Within ML-DFT (r2SCAN), (Sn,Tm)Ox-inserted amorphous SiO2/HfO2 (inserted cations: 75% Sn, 25% Tm) (remark: a learned potential made the glass; this method failed a lab check; the HfO2 is largely crystalline) is found to have a gate threshold voltage shift of -0.065 V.
a-SiO2/a-HfO2 (oxide layer: 50% W + 50% Zr, 3.6×10¹⁴ cations/cm²) was studied in ML-DFT (r2SCAN) (remark: a learned potential made the glass; this method failed a lab check; the HfO2 is largely crystalline), where its gate threshold voltage shift equals -0.150 V.
(Zr,Y)Ox-inserted amorphous SiO2/HfO2 (inserted cations: 75% Zr, 25% Y) was studied in ML-DFT (r2SCAN) (remark: a learned potential made the glass; this method failed a lab check; the HfO2 is largely crystalline), where its gate threshold voltage shift equals -0.152 V.
Within ML-DFT (r2SCAN), (Mg,Li)Ox-inserted amorphous SiO2/HfO2 (inserted cations: 50% Mg, 50% Li) (remark: a learned potential made the glass; this method failed a lab check; the HfO2 is largely crystalline) is found to have a gate threshold voltage shift of -0.648 V.
(B,Ta)Ox-inserted amorphous SiO2/HfO2 (inserted cations: 50% B, 50% Ta) was studied in ML-DFT (r2SCAN) (remark: a learned potential made the glass; this method failed a lab check; the HfO2 is largely crystalline), where its gate threshold voltage shift equals -0.218 V.
Within ML-DFT (r2SCAN), (Mg,Th)Ox-inserted amorphous SiO2/HfO2 (inserted cations: 50% Mg, 50% Th) (remark: a learned potential made the glass; this method failed a lab check; the HfO2 is largely crystalline) is found to have a gate threshold voltage shift of -0.342 V.
Within ML-DFT (r2SCAN), (Ca,Dy)Ox-inserted amorphous SiO2/HfO2 (inserted cations: 75% Ca, 25% Dy) (remark: a learned potential made the glass; this method failed a lab check; the HfO2 is largely crystalline) is found to have a gate threshold voltage shift of -0.770 V.
Within ML-DFT (r2SCAN), (Mo,P)Ox-inserted amorphous SiO2/HfO2 (inserted cations: 50% Mo, 50% P) (remark: a learned potential made the glass; this method failed a lab check; the HfO2 is largely crystalline) is found to have a gate threshold voltage shift of -0.358 V.
(Li,Rb)Ox-inserted amorphous SiO2/HfO2 (inserted cations: 50% Li, 50% Rb) was studied in ML-DFT (r2SCAN) (remark: a learned potential made the glass; this method failed a lab check; the HfO2 is largely crystalline), where its gate threshold voltage shift equals -1.609 V.
Within ML-DFT (r2SCAN), (Pa,W)Ox-inserted amorphous SiO2/HfO2 (inserted cations: 75% Pa, 25% W) (remark: a learned potential made the glass; this method failed a lab check; the HfO2 is largely crystalline) is found to have a gate threshold voltage shift of -0.237 V.
a-SiO2/a-HfO2 (oxide layer: 50% Hg + 50% W, 10.9×10¹⁴ cations/cm²) was studied in ML-DFT (r2SCAN) (remark: a learned potential made the glass; this method failed a lab check; the HfO2 is largely crystalline), where its gate threshold voltage shift equals -0.659 V.
Within ML-DFT (r2SCAN), (Pr,Ti)Ox-inserted amorphous SiO2/HfO2 (inserted cations: 75% Pr, 25% Ti) (remark: a learned potential made the glass; this method failed a lab check; the HfO2 is largely crystalline) is found to have a gate threshold voltage shift of -0.460 V.
Within ML-DFT (r2SCAN), (Ge,Ga)Ox-inserted amorphous SiO2/HfO2 (inserted cations: 75% Ge, 25% Ga) (remark: a learned potential made the glass; this method failed a lab check; the HfO2 is largely crystalline) is found to have a gate threshold voltage shift of -0.006 V.
(Ga,Tm)Ox-inserted amorphous SiO2/HfO2 (inserted cations: 75% Ga, 25% Tm) was studied in ML-DFT (r2SCAN) (remark: a learned potential made the glass; this method failed a lab check; the HfO2 is largely crystalline), where its gate threshold voltage shift equals 0.023 V.
(Gd,Ta)Ox-inserted amorphous SiO2/HfO2 (inserted cations: 50% Gd, 50% Ta) was studied in ML-DFT (r2SCAN) (remark: a learned potential made the glass; this method failed a lab check; the HfO2 is largely crystalline), where its gate threshold voltage shift equals -0.209 V.
Within ML-DFT (r2SCAN), (C,Al)Ox-inserted amorphous SiO2/HfO2 (inserted cations: 75% C, 25% Al) (remark: a learned potential made the glass; this method failed a lab check; the HfO2 is largely crystalline) is found to have a gate threshold voltage shift of -0.359 V.
(Pr,Zr)Ox-inserted amorphous SiO2/HfO2 (inserted cations: 50% Pr, 50% Zr) was studied in ML-DFT (r2SCAN) (remark: a learned potential made the glass; this method failed a lab check; the HfO2 is largely crystalline), where its gate threshold voltage shift equals -0.373 V.
(Ba,In)Ox-inserted amorphous SiO2/HfO2 (inserted cations: 50% Ba, 50% In) was studied in ML-DFT (r2SCAN) (remark: a learned potential made the glass; this method failed a lab check; the HfO2 is largely crystalline), where its gate threshold voltage shift equals -0.909 V.
amorphous SiO2/HfO2 with an oxide layer of 75% Ba and 25% Ge was studied in ML-DFT (r2SCAN) (remark: a learned potential made the glass; this method failed a lab check; the HfO2 is largely crystalline), where its gate threshold voltage shift equals -1.127 V.
Within ML-DFT (r2SCAN), amorphous SiO2/HfO2 with an oxide layer of 50% Tb and 50% Pm (remark: a learned potential made the glass; this method failed a lab check; the HfO2 is largely crystalline) is found to have a gate threshold voltage shift of -0.489 V.
Within ML-DFT (r2SCAN), amorphous SiO2/HfO2 with an oxide layer of 75% Be and 25% Ac (remark: a learned potential made the glass; this method failed a lab check; the HfO2 is largely crystalline) is found to have a gate threshold voltage shift of -0.164 V.
Within ML-DFT (r2SCAN), (U,Mo)Ox-inserted amorphous SiO2/HfO2 (inserted cations: 75% U, 25% Mo) (remark: a learned potential made the glass; this method failed a lab check; the HfO2 is largely crystalline) is found to have a gate threshold voltage shift of -0.253 V.
Within ML-DFT (r2SCAN), (Sr,Ce)Ox-inserted amorphous SiO2/HfO2 (inserted cations: 75% Sr, 25% Ce) (remark: a learned potential made the glass; this method failed a lab check; the HfO2 is largely crystalline) is found to have a gate threshold voltage shift of -0.912 V.
Within ML-DFT (r2SCAN), amorphous SiO2/HfO2 with an oxide layer of 50% Na and 50% Sr (remark: a learned potential made the glass; this method failed a lab check; the HfO2 is largely crystalline) is found to have a gate threshold voltage shift of -1.425 V.